Properties predicted by machine learning (not calculations).

scandium telluride (ScTe2) (space group C2/m, #12) was studied in ML-r²SCAN+rVV10, quasi-harmonic to first order, where its αV/3 at 300 K (r2SCAN) equals 13.2 ×10⁻⁶ K⁻¹.
Within ML-r2SCAN meta-GGA, Hf solute in Cu at 850 K is found to have a Gibbs free energy of grain boundary segregation of -0.82 eV.
Within ML-r2SCAN meta-GGA, scandium beryllium ruthenium fluoride (Sc7Be8RuF40) (space group P-1, #2) is found to have a shear elastic modulus of 36.1 GPa.
Within ML-r²SCAN+rVV10, sodium indium bromide (Na5InBr6) (space group C2/m, #12) is found to have a me* of 0.72 m_e.
radium nickel oxide (RaNiO2) (space group Cmcm, #63) was studied in ML-r²SCAN+U (remark: without LO-TO splitting), where its highest-frequency Γ mode without LO–TO splitting equals 591 cm⁻¹.
Within ML-GGA-PBEsol, the (210) surface of MgTaCo2 (space group Fm-3m) is found to have a workfunction of 4.02 eV.
Within ML-r²SCAN+rVV10, Cs4K8V2Cu4O15 (space group P-1, #2) is found to have a bulk elastic modulus of 35.5 GPa.
iron chromium oxide (FeCrO3) (space group R32, #155) was studied in ML-HSE06 hybrid DFT, where its electronic contribution to the dielectric constant equals 5.81.
Within ML-r2SCAN meta-GGA, Hf2Ni on N-terminated diamond(001) is found to have an interfacial energy σ of 1.34 J/m².
Within ML-r2SCAN meta-GGA, BaGa12O19 (space group P63mc) is found to have a bulk elastic modulus of 187 GPa.
cubic BaMoO3(100) on rhombohedral CdCN2(01-12) was studied in ML-r²SCAN+rVV10 (remark: this method failed a lab check), where its ideal work of separation equals 1.20 J/m².
Na3Sc3Cu5Pd9 (space group Pmn21) was studied in ML-r2SCAN meta-GGA, where its ΔHf equals -0.42 eV atom⁻¹.